# Output of a DFT surrogate for known or invented materials (not simulated directly)

Formula & Symmetry & Case & Theory & Ionization energy [eV] \\
\hline
Mg$_{2}$HgTe$_{3}$ & Cc & (010) face, from the bulk band edges & ML-r2SCAN+rVV10 & 5.8 \\
Bi2Hf2O5S2 & I4/mmm & (001) surface, from the bulk band edges & ML-DFT-HSE06 & 6.3 \\
Ca9Zr4Mo6O35 & P21/c & (011) surface, from the bulk band edges & ML-DFT-HSE06 & 7.7 \\
CaGdAsO & P4/nmm & (101) face, from the bulk band edges & ML-DFT-r2SCAN & 3.0 \\
SeO$_{2}$ & Cmce & (041) face, from the bulk band edges & ML-DFT-HSE06 & 8.3 \\
LaNaS$_{2}$ & R$\bar{3}$m & (10$\bar{1}$4) face, from the bulk band edges & ML-r2SCAN+rVV10 & 5.3 \\
HfAg$_{2}$SiO$_{5}$ & P2$_{1}$/c & (100) face, from the bulk band edges & ML-DFT-HSE06 & 6.9 \\
V$_{3}$Y$_{5}$O$_{15}$ & Pnc2 & (001) face, from the bulk band edges & ML-DFT-HSE06 & 7.8 \\
Fe$_{3}$Ba$_{2}$O$_{3}$Se$_{2}$ & Pbam & (010) face, from the bulk band edges & ML-DFT-HSE06 & 4.1 \\
SnCuO$_{3}$ & Pnma & (120) face, from the bulk band edges & ML-DFT-r2SCAN & 6.5 \\
Na2LiAlP2 & Ibam & (010) surface, from the bulk band edges & ML-DFT-r2SCAN & 2.7 \\
HgMgO2 & R-3m & (10-11) surface, from the bulk band edges & ML-DFT-HSE06 & 6.3 \\
K3Os(WSe2)(CN)4·H2Se & P-1 & (001) surface, from the bulk band edges & ML-r2SCAN+rVV10 & 4.3 \\
ZnMn(CN)4 & P42/mcm & (112) surface, from the bulk band edges & ML-DFT-r2SCAN & 6.3 \\
Mg$_{2}$SiO$_{5}$ & Imm2 & (110) face, from the bulk band edges & ML-DFT-r2SCAN & 6.6 \\
Rh$_{8}$Sn$_{7}$V$_{8}$Mg & R3m & (01$\bar{1}$8) face, from the bulk band edges & ML-DFT-r2SCAN & 4.6 \\
CdZnSe$_{2}$ & Pmn2$_{1}$ & (100) face, from the bulk band edges & ML-DFT-HSE06 & 6.2 \\
YMn16Al7H8O48 & C2/m & (131) surface, from the bulk band edges & ML-DFT-HSE06 & 7.4 \\
AuMg$_{31}$C$_{48}$ & Cm & (010) face, from the bulk band edges & ML-DFT-HSE06 & 4.1 \\
As$_{2}$Ge$_{2}$S$_{5}$ & P$\bar{3}$m1 & (10$\bar{1}$2) face, from the bulk band edges & ML-r2SCAN+rVV10 & 5.0 \\
Rh$_{4}$TlBe$_{4}$Rb$_{3}$Se$_{12}$ & P2$_{1}$ & (100) face, from the bulk band edges & ML-DFT-HSE06 & 4.6 \\
Mo$_{2}$Cu$_{3}$Ga$_{6}$O$_{18}$ & Pm & (001) face, from the bulk band edges & ML-DFT-HSE06 & 9.0 \\
ReO3-type AlF$_{3}$ & - & (111) face, from the bulk band edges & ML-DFT-HSE06 & 12.1 \\
Ca$_{2}$BN$_{2}$H & P4/nmm & (101) face, from the bulk band edges & ML-DFT-r2SCAN & 3.4 \\